Estimates, from a fitted model

# ML-estimated band gap E_g [eV]; ML-estimated maximum zone-centre phonon frequency [cm^-1]; ML-estimated static dielectric constant
As₂Se₂.₆S₀.₄ 1.87, 319, 13
Li2Hg3S4 2.15, 394, 16
Ag₃DyNa₂Se₄ 1.46, 209, 15
Al1.84Ga0.16ZnS4 3.60, 447, 10
Sn₃Ag₆Cd₃As₂S₁₅ 1.85, 388, 11
BaCu₀.₉₅Mg₀.₀₅SeF 2.95, 283, 12
GaSi0.02As0.98 1.43, 313, 13
YbSr₃B₃O₉ 3.94, 1284, 11